Learned estimates of DFT results (not first-principles results)

formula	method	remark	n-type Schottky barrier [eV]
P63/mmc Co(0001) on P63/mmc MoS2(0001)	ML-r2SCAN+rVV10 with HSE06 band edges	this method failed a lab check	0.60